Properties predicted by machine learning for possibly hypothetical materials (not first-principles results).

When monoclinic BaMnFeF7 (C2/c, #15) is calculated with ML-r2SCAN+U and HSE06, the electronic dielectric constant is 2.48. We ran ML-r2SCAN on monoclinic K2BaPa2CuO8 (P21/m, #11) and found that its electronic dielectric constant is 4.25. We ran ML-r2SCAN on SrSi7N10 (P2) and found that its electronic dielectric constant is 4.06. We ran ML-HSE06 on triclinic Ra2FeGe2O7 (P1, #1) and found that its electronic dielectric constant is 3.18. When trigonal AgAuF6 (P312, #149) is calculated with ML-r2SCAN, the electronic dielectric constant is 10.3. We ran ML-HSE06 on Ra2Sr3H10 (C2/m) and found that its electronic dielectric constant is 3.78. When cubic Gd3Al5O12 (gadolinium aluminum garnet) (Ia-3d, #230) is calculated with ML-HSE06, on the structure from r2SCAN, the ε_∞ (HSE06) is 3.40. When tetragonal Al2TeSe2 (I41md, #109) is calculated with ML-r2SCAN, the r2SCAN-calculated ε_inf is 5.37. When C12H13NO8 (P-1) is calculated with ML-HSE06, the electronic dielectric constant is 2.70. We ran ML-r2SCAN and HSE06 on trigonal KAlCr2O8 (P-3m1, #164) and found that its electronic dielectric constant is 3.07. We ran ML-r2SCAN on hexagonal AlGe3N5 (P63/m, #176) and found that its r2SCAN-calculated ε_inf is 4.65. We ran ML-PBE0 on rhombohedral AlLaO3 (R-3, #148) and found that its electronic dielectric constant is 3.89. When CsUO3F (P21/m) is calculated with ML-HSE06, the electronic dielectric constant is 3.00. We ran ML-PBEsol+U on trirutile-type magnesium tantalate and found that its electronic dielectric constant is 4.88. When tetragonal PrTaO4 (praseodymium orthotantalate) (I41/a, #88) is calculated with ML-r2SCAN, the electronic dielectric constant is 4.11. We ran ML-r2SCAN on Cs3Tl3Te2O4 (P-1) and found that its electronic dielectric constant is 5.18.